{"formula": "AcTaO4", "sg": "Pnma", "xc": "ML-r2SCAN meta-GGA", "m_e* [mₑ]": 1.1}
{"formula": "monoclinic MgTeO4", "sg": "P21/c", "xc": "ML-r2SCAN meta-GGA", "m_e* [mₑ]": 0.4}
{"formula": "Ba18InBiAs4Se15", "sg": "Cmc21", "xc": "ML-r2SCAN meta-GGA", "m_e* [mₑ]": 0.8}
{"formula": "Tl2Y2ZrS6", "sg": "C2/m", "xc": "ML-r2SCAN+rVV10", "m_e* [mₑ]": 1.0}
{"formula": "triclinic Hf2Li2BaSe5S3", "sg": "P-1", "xc": "ML-r2SCAN meta-GGA", "m_e* [mₑ]": 0.8}
{"formula": "Tl3PmSe3", "sg": "P21/m", "xc": "ML-r2SCAN+rVV10", "m_e* [mₑ]": 0.4}
{"formula": "tetragonal ReAlO5", "sg": "I4/mmm", "xc": "ML-r2SCAN meta-GGA", "m_e* [mₑ]": 1.8}
{"formula": "YPO4", "sg": "P-62m", "xc": "ML-HSE06 with spin-orbit coupling where it matters, over all directions", "m_e* [mₑ]": 1.0}
{"formula": "monoclinic C11H15ClN2O2", "sg": "P21/m", "xc": "ML-r2SCAN+rVV10", "m_e* [mₑ]": 6}
{"formula": "orthorhombic C10H6ClNO", "sg": "Aea2", "xc": "ML-r2SCAN meta-GGA", "m_e* [mₑ]": 5}
{"formula": "monoclinic InCs5Br6", "sg": "C2/m", "xc": "ML-r2SCAN+rVV10", "m_e* [mₑ]": 1.1}
{"formula": "triclinic FeCuC2O6", "sg": "P-1", "xc": "ML-r2SCAN meta-GGA", "m_e* [mₑ]": 10}
{"formula": "tetragonal YCoLa2O6", "sg": "P4mm", "xc": "ML-r2SCAN+U", "m_e* [mₑ]": 1.9}
{"formula": "monoclinic H24C25N3Cl3O2", "sg": "P21", "xc": "ML-r2SCAN+rVV10", "m_e* [mₑ]": 9}
{"formula": "monoclinic Rh2Bi4Se9", "sg": "P21/m", "xc": "ML-r2SCAN, over all directions", "m_e* [mₑ]": 0.5}
{"formula": "monoclinic ordered Cs0.5Na0.5VSi2O6", "sg": "P21", "xc": "ML-r2SCAN+U", "m_e* [mₑ]": 32}
{"formula": "triclinic Li2Ce2TiSiO12C2", "sg": "P-1", "xc": "ML-r2SCAN+U", "m_e* [mₑ]": 12}
{"formula": "C2H6ScF4N5", "sg": "P-1", "xc": "ML-r2SCAN+rVV10", "m_e* [mₑ]": 8}
{"formula": "trigonal KMgZn2B2O6F", "sg": "P-31c", "xc": "ML-r2SCAN meta-GGA", "m_e* [mₑ]": 0.5}
{"formula": "monoclinic CuSnS2O8", "sg": "C2/m", "xc": "ML-r2SCAN+U", "m_e* [mₑ]": 7}
{"formula": "LiAgAl2S4", "sg": "I-4", "xc": "ML-HSE06 with spin-orbit coupling where it matters, over all directions", "m_e* [mₑ]": 0.3}
{"formula": "triclinic Sb22H18Cl2B2Cu", "sg": "P-1", "xc": "ML-r2SCAN+rVV10", "m_e* [mₑ]": 0.8}
{"formula": "TlPbSbBr6", "sg": "P-31c", "xc": "ML-r2SCAN+rVV10", "m_e* [mₑ]": 0.7}
{"formula": "cubic WNbSr2O6", "sg": "Fm-3m", "xc": "ML-r2SCAN+U", "m_e* [mₑ]": 0.7}
{"formula": "tetragonal Ti2CaO4", "sg": "I41/a", "xc": "ML-r2SCAN+U", "m_e* [mₑ]": 3}
{"formula": "monoclinic AlNSAg3", "sg": "P21/c", "xc": "ML-r2SCAN+rVV10", "m_e* [mₑ]": 0.4}
{"formula": "monoclinic C10H10Cl4OTi2", "sg": "P21/c", "xc": "ML-r2SCAN+rVV10", "m_e* [mₑ]": 21}
{"formula": "orthorhombic ordered Rb2Te0.5S0.5", "sg": "Pnma", "xc": "ML-r2SCAN+rVV10", "m_e* [mₑ]": 0.3}
{"formula": "CdBi6As4O20", "sg": "P-1", "xc": "ML-r2SCAN meta-GGA", "m_e* [mₑ]": 1.3}
{"formula": "C16H12ClNO2S", "sg": "Cc", "xc": "ML-r2SCAN+rVV10", "m_e* [mₑ]": 7}
{"formula": "triclinic CaB2TeO6", "sg": "P1", "xc": "ML-r2SCAN meta-GGA", "m_e* [mₑ]": 1.7}
{"formula": "hexagonal Fr6Te2S", "sg": "P-62m", "xc": "ML-r2SCAN+rVV10", "m_e* [mₑ]": 0.27}